Estimated by a model fitted to DFT

Q: What does ML-predicted hybrid DFT (HSE06) give for a nearest-neighbor Cuᵢ–Ta_Al pair in θ-aluminium oxide in #12?
A: The Eb for (Ta_Al-Cuᵢ)⁻ from Ta_Al⁰ + Cuᵢ⁻ (energy cost of separating the pair) is 1.62 eV.

Q: What does surrogate hybrid DFT (HSE06) give for a nearest-neighbor Nb_Al–Li_Al pair in wurtzite aluminium nitride?
A: The Eb for (Li_Al-Nb_Al)²⁻ from Li_Al²⁻ + Nb_Al⁰ (energy cost of separating the pair) is 0.29 eV.

Task: estimate the estimated hybrid DFT (HSE06) result for a nearest-neighbor W_Mo–Sn_Mo pair in molybdenite (molybdenum(IV) sulfide) in #194.
Answer: Eb for (Sn_Mo-W_Mo)⁻ from Sn_Mo⁻ + W_Mo⁰ (energy cost of separating the pair) -0.1 eV

Q: What does ML-hybrid DFT (HSE06) give for a nearest-neighbor Feᵢ–Al_Si pair in zinc-blende SiGe (alloy with ordered site occupancy)?
A: The Eb for Fermi energy at the valence band edge (energy cost of separating the pair) is 0.48 eV.

Task: estimate the ML-predicted hybrid DFT (HSE06) result for a nearest-neighbor Beᵢ–I_O pair in hafnium zirconate in #7 (alloy with ordered site occupancy) (remark: shallow levels aren't counted).
Answer: (-/3-) charge transition level above the VBM 5.31 eV

Q: What does ML-estimated hybrid DFT (HSE06) give for a nearest-neighbor V_Hf–Lu_Hf pair in monoclinic hafnium dioxide in #14?
A: The Eb for (Lu_Hf-V_Hf)⁰ from Lu_Hf⁻ + V_Hf⁺ (energy cost of separating the pair) is 0.6 eV.

Task: estimate the ML-predicted hybrid DFT (HSE06) result for a nearest-neighbor Ta_Ge–S_O pair in rutile germanium oxide in #136.
Answer: Eb for (S_O-Ta_Ge)⁵⁺ from S_O⁴⁺ + Ta_Ge⁺ (energy cost of separating the pair) -1.04 eV

Q: What does ML-estimated hybrid DFT (HSE06) give for a nearest-neighbor Sb_C–O_C pair in cubic diamond (carbon)?
A: The Eb for (O_C-Sb_C)⁰ from O_C⁻ + Sb_C⁺ (energy cost of separating the pair) is 4.61 eV.